ML estimates for materials that may not exist

With ML-r2SCAN meta-GGA, we obtain for Be$_2$Fe$_4$WSi in I4/mcm, no. 140 a total density of states (TDOS) at E$_F$ of 0.477 per eV per atom.

With ML-r2SCAN meta-GGA, we obtain for Zr3Ti2Zn3 in Ama2 a total density of states (TDOS) at E$_F$ of 0.77 per eV per atom.

Calculations on Zr$_2$Ge$_3$ in Cmce, no. 64 with ML-r2SCAN meta-GGA yield a total density of states (TDOS) at E$_F$ of 0.285 per eV per atom.

With ML-r²SCAN+rVV10, we obtain for TaV$_{11}$Si$_6$W$_9$ in C2/c, no. 15 a total density of states (TDOS) at E$_F$ of 0.64 per eV per atom.

With ML-r2SCAN meta-GGA, we obtain for RuV$_8$Hf$_3$ in P3m1, no. 156 a total density of states (TDOS) at E$_F$ of 1.18 per eV per atom.

With ML-r2SCAN meta-GGA, we obtain for Co$_6$ScCr$_5$ in Immm, no. 71 a total density of states (TDOS) at E$_F$ of 0.74 per eV per atom.

With ML-r2SCAN meta-GGA, we obtain for the Sm-Mg-Ni compound SmMgNi₄ in F-43m a total density of states (TDOS) at E$_F$ of 0.589 per eV per atom.

With ML-r2SCAN meta-GGA, we obtain for CaYO2 in P-3m1 a total density of states (TDOS) at E$_F$ of 0.169 per eV per atom.